Crystal	Space group	Method	Result
AuSiO4	P21/m	ML-r2SCAN+U	hole effective mass m$_p$* 3.5 m0
NaLiCO3	Pnma	ML-r²SCAN	hole effective mass m$_p$* 5.2 m0
copper ultraphosphate (CuP$_4$O$_{11}$)	P$\bar{1}$	ML-r²SCAN	hole effective mass m$_p$* 17.8 m0
B16H12CdN6S4	P21/c	ML-r2SCAN+rVV10	hole effective mass m$_p$* 3.6 m0
Zn$_3$V$_2$Si$_4$O$_{14}$	C2/c	ML-r2SCAN+U	hole effective mass m$_p$* 17.3 m0
CaGa$_2$Te$_4$	Cccm	ML-r2SCAN+rVV10	hole effective mass m$_p$* 0.51 m0
RaLiYGa$_2$Se$_8$	Cmcm	ML-r²SCAN	hole effective mass m$_p$* 0.91 m0
AlRhTeO6	P-31c	ML-r²SCAN	hole effective mass m$_p$* 3.7 m0
Cs$_2$Cu(CO$_3$)$_2$	C2/m	ML-r²SCAN	hole effective mass m$_p$* 2.73 m0
UPb2Rb3Se6	No. 12	ML-r2SCAN+rVV10	hole effective mass m$_p$* 1.51 m0
MgAlSbTe	Pmn2$_1$	ML-r2SCAN+rVV10, averaged at 300 K, over all directions	direction-averaged hole mass 0.55 m0
Sr$_7$CaLa$_8$Y$_8$O$_{32}$	P2$_1$	ML-r²SCAN	hole effective mass m$_p$* 3.7 m0
Pt(BiF3)2Br2	P-1	ML-r2SCAN+rVV10	hole effective mass m$_p$* 4.2 m0
CuIrS$_2$	C2/m	ML-r²SCAN	hole effective mass m$_p$* 0.86 m0
ordered Sc$_{0.6}$In$_{0.4}$N	P$\bar{3}$m1	ML-r²SCAN	hole effective mass m$_p$* 0.80 m0
CuAl$_3$O$_2$N$_2$	P$\bar{3}$m1	ML-r2SCAN+rVV10	hole effective mass m$_p$* 2.46 m0